Machine-learning estimates, not calculations

Zr migration by the vacancy mechanism in SiC in F-43m (3C, on C's site, paired with a vacancy of C, charge 0) was studied in surrogate r2SCAN, where its migration barrier equals 5.52 eV.
Tellurium hopping between interstitial positions in wurtzite beryllium oxide (charge state -2) was studied in ML-predicted HSE06, where its migration barrier equals 2.12 eV.
Within ML-estimated HSE06, vanadium migration by the interstitial mechanism in SiGe in F-43m (ordered zinc-blende, charge 0) is found to have a migration barrier of 1.41 eV.